Estimates, from a fitted model

For each compound: ML-estimated highest zone-center phonon frequency [meV]; ML-estimated heat of formation [eV/atom]; ML-estimated melting point [K]; ML-estimated volume modulus [GPa]; ML-estimated thermal expansion coefficient [×10⁻⁶ K⁻¹]
As1.6Sb0.4O3 | 100 -1.38 686 22.3 27.3
Na₂SCO₆ | 210 -1.85 865 35.6 27.6
ScCo₂Ga₂ | 38 -0.50 1414 125 12.8
BaLaYO₄ | 73 -3.59 2267 101 11.3
Mn₂V₃In₃O₁₆ | 110 -2.11 1417 104 6.5
Bi₀.₄₄Sb₁.₅₆Te₃ | 20 -0.13 859 39.0 16.5
Sc₂AlN₆ | 140 -1.03 1701 171 8.1
TmMo₆ | 37 -0.01 2271 207 7.0
VCo₂AsO₆ | 110 -1.74 1425 92 8.9
Ca₂LiIO₆ | 92 -2.11 1617 98 18.2
Na2Y2ZnO5 | 76 -2.86 1818 99 13.6
RbAg₃Se₀.₀₂S₁.₉₈ | 32 -0.50 1057 38.3 27.5
BInGa₂O₃F₆ | 150 -2.71 1167 78 12.0
LuNbMg₃ | 34 -0.04 1129 59 13.9
S₀.₉₉O₀.₀₁ (R-3, #148) | 70 -0.02 339 9.4 32.4
Tl₂ReCl₆ (P-3m1, #164) | 43 -1.03 744 21.4 28.0
Ti2Mo (C2/m) | 34 -0.10 1822 146 8.4
FeH8Br2O4 | 380 -1.00 524 23.7 23.7
CaW₀.₄Mo₀.₆O₄ (I4₁/a, #88) | 110 -2.71 1710 81 14.0
InAsFeO | 60 -0.87 1363 78 13.9
Sm2MnZnO6 | 80 -2.91 1833 174 10.7
K7.2H10.8C28I2O2 | 390 -0.15 739 15.3 31.7
RbNa₂VO₄ | 110 -2.33 1174 43.3 24.1
Li8N2O | 88 -0.85 1096 56 21.8
AsS₃Pb₂ | 42 -0.39 944 34.1 17.1
AgCrPS₄ | 74 -0.53 1104 38.0 12.8
NiGa₂Te₄ | 31 -0.40 984 33.9 12.0
LiBr0.3Cl0.7 | 28 -2.03 833 32.0 44.9
Al₀.₁B₀.₉P | 100 -0.52 2116 155 3.2
Cd₃As₄O₁₃ | 110 -1.49 1255 109 5.5
RbTa(SiO₃)₃ | 140 -3.05 1717 78 5.1
Mg₂As₁.₀₁P₀.₉₉O₇ (C2/m, #12) | 150 -2.53 1520 112 7.0